Surrogate-model predictions

| formula | method | remark | work of separation [J m-2] |
|---|---|---|---|
| RbBr(100) covered by Li(110) | estimated r2SCAN+rVV10 | this method failed a lab check: work of separation | 0.24 |
| P-6m2 WC(10-11) on P42/mnm MoO2(100) | estimated r2SCAN+rVV10 | - | 3.04 |
| R-3m PdCoO2(01-12) on P21/m MoTe2(001) | estimated r2SCAN+rVV10 | - | 0.78 |
| P6/mmm ThIr5(11-21) on Pnma GeSe(100) | estimated r2SCAN+rVV10 | this method failed a lab check: work of separation | 2.23 |
| Pm-3m ZrRu(110) on Fm-3m LaS(100) | estimated r2SCAN+rVV10 | - | 1.78 |
| Pm-3m YAg(110) on Fm-3m Co(110) | estimated r2SCAN+rVV10 | - | 3.59 |
| Zr3Te(101) covered by Nb2GaC(0001) | estimated r2SCAN+rVV10 | - | 3.24 |
| CdSiAs2(101) covered by CsBr(100) | estimated r2SCAN+rVV10 | - | 0.35 |